Estimated by a model fitted to DFT

{"formula": "P6_3/mmc Ti2GaN(0001)/R-3m RbLuO2(0001) interface", "xc": "surrogate r2SCAN+rVV10", "remark": "this method failed a lab check: work of separation", "ideal work of separation (W_sep) [J m⁻²]": 0.48}
{"formula": "R-3m Y2C(0001) on P63/mmc Ru(0001)", "xc": "surrogate r2SCAN+rVV10", "ideal work of separation (W_sep) [J m⁻²]": 3.65}
{"formula": "P4_2/mnm IrO2(110)/P2_13 FeSi(100) interface", "xc": "surrogate r2SCAN+rVV10", "remark": "this method failed a lab check: work of separation", "ideal work of separation (W_sep) [J m⁻²]": 3.16}
{"formula": "Fm-3m Ag(110) on Pbca HfO2(010)", "xc": "surrogate r2SCAN+rVV10", "remark": "this method failed a lab check: work of separation", "ideal work of separation (W_sep) [J m⁻²]": 0.9}
{"formula": "Pm-3m CoAl(110)/P6_3/mmc Pt2Si3(0001) interface", "xc": "surrogate r2SCAN+rVV10", "ideal work of separation (W_sep) [J m⁻²]": 2.94}
{"formula": "P-3m1 Zr5Te6(11-20)/Pnma Sr3SiO(001) interface", "xc": "surrogate r2SCAN+rVV10", "remark": "this method failed a lab check: work of separation", "ideal work of separation (W_sep) [J m⁻²]": 1.08}
{"formula": "Pm-3m LuPd(110) on C2/c Nb2O5(111)", "xc": "surrogate r2SCAN+rVV10", "remark": "this method failed a lab check: work of separation", "ideal work of separation (W_sep) [J m⁻²]": 2.49}
{"formula": "F-43m GaSb(110)/P-3m1 TiS2(0001) interface", "xc": "surrogate r2SCAN+rVV10", "ideal work of separation (W_sep) [J m⁻²]": 0.28}
{"formula": "Ir(001) on Y-terminated YB2(11−21) (aluminium diboride structure)", "xc": "surrogate r2SCAN+rVV10", "remark": "this method has passed no lab check, and failed one on pairs that react", "separation work [J m⁻²]": 4.04}
{"formula": "P-3m1 Ta2C(01-11)/P4_2/n Zr3Ge(100) interface", "xc": "surrogate r2SCAN+rVV10", "ideal work of separation (W_sep) [J m⁻²]": 3.53}
{"formula": "Fd-3m LaNi2(100)/Pnma TiSi(110) interface", "xc": "surrogate r2SCAN+rVV10", "ideal work of separation (W_sep) [J m⁻²]": 3.08}
{"formula": "Cmcm TaB(001)/I4/mmm TiH2(101) interface", "xc": "surrogate r2SCAN+rVV10", "ideal work of separation (W_sep) [J m⁻²]": 3.45}
{"formula": "Fm-3m LaSe(100)/Fm-3m ScSe(100) interface", "xc": "surrogate r2SCAN+rVV10", "ideal work of separation (W_sep) [J m⁻²]": 0.59}
{"formula": "Fd-3m ScNi2(110)/P6_3/mmc Tc(0001) interface", "xc": "surrogate r2SCAN+rVV10", "ideal work of separation (W_sep) [J m⁻²]": 4.49}
{"formula": "Pm-3m YPd3(100) on I4/mcm Ni2B(101)", "xc": "surrogate r2SCAN+rVV10", "ideal work of separation (W_sep) [J m⁻²]": 3.6}
{"formula": "P6_3/mmc PtSb(10-10)/Fm-3m KH(100) interface", "xc": "surrogate r2SCAN+rVV10", "remark": "this method failed a lab check: work of separation", "ideal work of separation (W_sep) [J m⁻²]": 0.39}